Output of a DFT surrogate for real and hypothetical materials.

| Compound | Space group | Method | Conduction-band spin splitting [meV] |
|---|---|---|---|
| K$_{4}$MgI$_{6}$ | R$\bar{3}$c | ML-r2SCAN + SOC | 0.0 |
| MgGe$_{16}$O$_{32}$ | P2/m | ML-r2SCAN + SOC | 0.0 |
| Rb$_{4}$GeP$_{2}$Se$_{8}$ | P$\bar{1}$ | ML-r2SCAN + SOC | 0.0 |
| PbBNbO$_{5}$ | P3$_{1}$21 | ML-r2SCAN + SOC | 11.1 |
| B$_{15}$H$_{12}$ClNO$_{2}$ | C2 | ML-r2SCAN + SOC | 0.0 |
| Na$_{2}$CaNi$_{2}$O$_{4}$ | C2/m | ML-r2SCAN + SOC | 0.0 |
| ordered BaSi$_{0.5}$Ge$_{0.5}$Ag$_{2}$Te$_{3}$S | Cm | ML-r2SCAN + SOC | 1.7 |
| Rb$_{3}$(Ga$_{12}$H$_{12}$)I | R$\bar{3}$m | ML-r2SCAN + SOC | 0.0 |
| BaErF$_{5}$ | P2$_{1}$2$_{1}$2$_{1}$ | ML-r2SCAN + SOC | 0.0 |
| Si3H10BrN | P21/m | ML-r2SCAN + SOC | 0.0 |
| Rb3Al3Cd2Cl2F16 | I4/mmm | ML-r2SCAN + SOC | 0.0 |
| hexagonal LuNa₃K₆Sb₄ | P6₃/mmc | ML-r2SCAN + SOC | 0.0 |
| BaSrSiO$_{4}$ | P2$_{1}$/m | ML-r2SCAN + SOC | 0.0 |
| Na3PaSb2Te2I2O10 | Pnma | ML-r2SCAN + SOC | 0.0 |
| SrBe$_{2}$As$_{2}$ | I4/mmm | ML-r2SCAN + SOC | 0.0 |
| C$_{12}$H$_{14}$NiN$_{2}$O$_{8}$ | C2/m | ML-r2SCAN + SOC | 0.0 |